Values estimated by a neural network for known or invented materials (not first-principles results).

Q: What does ML-r²SCAN give for the (110) surface of V2CoGa (space group P4/mmm)?
A: The surface energy is 2.2 J/m².

Task: estimate the ML-HSE06 result for In on Cd's site in MgCdSe2 (space group P-4m2) (remark: further charges may be stable).
Answer: transition level above valence band (+1/0) 2.5 eV

Task: estimate the ML-RPBE result for a (010)-oriented surface of Ba3Zn2Ga (space group C2/c).
Answer: adsorption energy of S by RPBE -2.7 eV

Q: What does ML-r²SCAN give for amorphous Si0.84P0.16O0.281N1.199 (remark: a learned potential made the glass)?
A: The static dielectric constant is 8.

Task: estimate the ML-r²SCAN with HSE06's shift result for amorphous Si0.6Hf0.4O1.063N0.624 (remark: a learned potential made the glass; this method failed a lab check).
Answer: predicted Tauc gap 4.2 eV

Task: estimate the ML-r²SCAN result for Ga6Pd7Al16 (space group Fm-3m) (remark: without LO-TO splitting).
Answer: highest zone-center phonon frequency 358 cm⁻¹

Q: What does ML-HSE06 with spin–orbit coupling give for GaAs/In0.125Al0.875As0.125P0.875 on GaAs(001) (remark: this method failed a lab check)?
A: The electron barrier from the first layer into the second is -0.2 eV.

Q: What does ML-HSE06 with spin–orbit coupling give for the Zn0.8125Cd0.1875S0.1875Se0.8125/Al0.875Ga0.125As0.75P0.25 heterojunction grown on GaAs(001) (remark: this method failed a lab check)?
A: The hole barrier from the first layer into the second is -0.5 eV.